Surrogate-model predictions

θ-Al2O3 (C2/m), C_O-Hf_Al complex by estimated HSE06 (remark: shallow levels aren't counted) → transition level for 0/-1 relative to the VBM 4.11 eV